Approximate values: calculated results with some random noise added.

If you need the pairing energy (positive if bound) for E_F at midgap for the complex formed by a F dopant on an O site and an O vacancy in wurtzite zinc(II) oxide (P63mc), approximate HSE06 gives about -0.66 eV.
Within the approximate HSE06 approximation, the metastable charge-state transition level (6+/5+) referenced to the VBM for C on O's site next to Mg on Zr's site in monoclinic ZrO2 (P21/c) (remark: the host may rearrange around C_O–Mg_Zr(+6); C_O–Mg_Zr(+6) may not be converged) takes the value about 1.36 eV.
The interfacial segregation energy (Ge bulk reference) obtained with approximate r²SCAN for the F interstitial at the interface between Ge and the Si(110) substrate (0.8 × 10¹⁴ atoms per square centimeter) is about 0.1 eV.
The approximate r²SCAN+rVV10 with HSE06 band edges value of the CBO (TiS3 − BaTiO3) for orthorhombic perovskite BaTiO3(010) covered by TiS3(001) is about -1.29 eV.
In the case of the complex formed by a Sn dopant on an In site and a Sn dopant on an In site in zincblende indium(III) phosphide (F-43m), the pairing energy (positive if bound) for E_F at midgap from approximate HSE06 is about -0.50 eV.
Here the E_bind of the vacancy-impurity complex (attractive if > 0) for migration of the Cu_Nb–V_Nb pair in bcc niobium metal is given by approximate r²SCAN as about 0.3 eV.
